# Properties predicted by machine learning for real and hypothetical materials

[ML-r2SCAN+rVV10] amorphous Sb43Se35Ge22 (remark: a learned potential made the glass): modulus of elasticity in tension = 29 GPa